Machine-learning estimates, not calculations

{"compound": "diamond cubic Si", "space_group": "Fd-3m", "system": "nearest-neighbour configuration of Pd substituting for Si and N at a site normally held by Si", "method": "ML-HSE06", "binding energy (positive if they attract) (between neutral defects) [eV]": 1.55}
{"compound": "4H-SiC", "system": "Cl_C-N_C pair", "method": "ML-predicted HSE06", "energy lowering upon pairing, Cl_C(+1) + N_C(+1) → Cl_C–N_C(+2) [eV]": -0.07}